# Surrogate-model predictions for known or invented materials

With ML-r2SCAN+rVV10, we obtain for AsF<sub>5</sub> [P4/n] a predicted minimum direct energy gap of 5.53 eV.
Calculations on Ag<sub>2</sub>Al<sub>2</sub>Te<sub>3</sub>S [C2] with ML-r2SCAN yield a predicted minimum direct energy gap of 1.78 eV.
With ML-r2SCAN+rVV10, we obtain for CeGdO<sub>2</sub>Cl<sub>2</sub> [P4mm] a predicted minimum direct energy gap of 0.77 eV.
Calculations on Zn4V2O9 [Ibam] with ML-r2SCAN+U yield a predicted minimum direct energy gap of 2.62 eV.
Calculations on Zn<sub>4</sub>Be<sub>13</sub>Se<sub>16</sub> [C2] with ML-HSE06 yield a predicted minimum direct energy gap of 3.37 eV.
Calculations on Ba<sub>2</sub>Ca<sub>2</sub>NiF<sub>12</sub> [C2] with ML-HSE06 yield a predicted minimum direct energy gap of 3.03 eV.
With ML-HSE06, we obtain for Bi3SbTeSe3S4 [Cm] a predicted minimum direct energy gap of 1.03 eV.
Calculations on C<sub>12</sub>H<sub>9</sub>ClN<sub>2</sub> [P-1] with ML-HSE06 yield a predicted minimum direct energy gap of 3.56 eV.
Calculations on K<sub>16</sub>CdSn<sub>8</sub>Hg<sub>7</sub>Se<sub>32</sub> [I-42m] with ML-r2SCAN yield a predicted minimum direct energy gap of 1.72 eV.
Calculations on AgMg<sub>2</sub>InTe<sub>4</sub> [I-42m] with ML-HSE06 yield a predicted minimum direct energy gap of 2.06 eV.
Calculations on Rb2Li2PdO4 [C2/m] with ML-HSE06 yield a predicted minimum direct energy gap of 2.64 eV.
Calculations on Sn4Os3O14 [Pnnm] with ML-r2SCAN yield a predicted minimum direct energy gap of 0.43 eV.
Calculations on Li<sub>5</sub>AgBr<sub>6</sub> [C2/m] with ML-HSE06 yield a predicted minimum direct energy gap of 4.78 eV.
Calculations on YSiS<sub>3</sub> [P-31m] with ML-HSE06 yield a predicted minimum direct energy gap of 2.86 eV.
With ML-r2SCAN+rVV10, we obtain for LaScTe<sub>3</sub> [Pnma] a predicted minimum direct energy gap of 0.59 eV.
Calculations on TiTeCl<sub>10</sub> [P-1] with ML-HSE06 yield a predicted minimum direct energy gap of 2.98 eV.